Estimates for ideal, clean interfaces

| Formula | Method | Remark | Work of separation [J/m²] |
|---|---|---|---|
| Ta5N6(0001)/Ni2In3(10-10) interface | ML-r2SCAN+rVV10 | - | 2.98 |
| P31c Ge3N4(10-10) on P3121 GeO2(01-11) | ML-r2SCAN+rVV10 | - | 1.45 |
| tantalum nitride (10-10) [P-62m]/LaMg3(111) interface | ML-r2SCAN+rVV10 | - | 3.33 |
| cubic cadmium selenide (110)/AlInAs2(100) [zincblende (110)] interface | ML-r2SCAN+rVV10 | - | 1.43 |
| diyttrium carbide (0001)/molybdenum trioxide (100) interface | ML-r2SCAN+rVV10 | this method failed a lab check: work of separation | 4.13 |
| tantalum disulfide (0001)/Ba2ZnN2(110) interface | ML-r2SCAN+rVV10 | this method failed a lab check: work of separation | 0.99 |
| YbIn(110)/silver(111) interface | ML-r2SCAN+rVV10 | - | 1.98 |
| Cu3Al(001)/LaMg(111) interface | ML-r2SCAN+rVV10 | - | 2.48 |
| LiGa(111)/SrAg5(0001) interface | ML-r2SCAN+rVV10 | - | 1.37 |
| silver(001) on an aluminum nitride (10−10) substrate | ML-r2SCAN+rVV10 | this method failed its lab check | 1.5 |
| zirconium carbide (100)/germanium(110) interface | ML-r2SCAN+rVV10 | this method failed a lab check: work of separation | 2 |
| Fd-3m ZrMo2(110) on Pnma NiGe(101) | ML-r2SCAN+rVV10 | - | 4.15 |
| LaMg3(100)/c-BN(110) interface | ML-r2SCAN+rVV10 | this method failed a lab check: work of separation | 1.32 |
| P63/mmc Tm(0001) on Pmmn Cu3Al(021) | ML-r2SCAN+rVV10 | - | 3.2 |
| Co2FeAl(110)/cadmium oxide (100) interface | ML-r2SCAN+rVV10 | this method failed a lab check: work of separation | 1.75 |
| indium nitride (0001)A/Hf2N2S(0001) interface | ML-r2SCAN+rVV10 | - | 2.05 |
| tantalum disilicide (10-11)/LaMg3(100) interface | ML-r2SCAN+rVV10 | - | 2.58 |
| barium hexafluorotitanate (11-20)/terbium vanadate (100) interface | ML-r2SCAN+rVV10 | - | 0.5 |
| Pm-3m TbZn(100) on P-31m Ta2N(11-2-1) | ML-r2SCAN+rVV10 | - | 3.34 |
| I-42m Cu2ZnGeS4(001) on Pnma Ba3GeO(010) | ML-r2SCAN+rVV10 | - | 1.07 |
| Pnma Pt2Ge3(100) on Im-3m Na(100) | ML-r2SCAN+rVV10 | - | 1.39 |
| Co2MnGe(110)/InGaN2(100) [wurtzite (11-20)] interface | ML-r2SCAN+rVV10 | this method failed a lab check: work of separation | 2.41 |
| Im-3m Mo(111) on Fddd Ag2SO4(001) | ML-r2SCAN+rVV10 | this method failed a lab check: work of separation | 2.26 |
| Ba2PCl(10-14)/tin diselenide (0001) interface | ML-r2SCAN+rVV10 | - | 0.65 |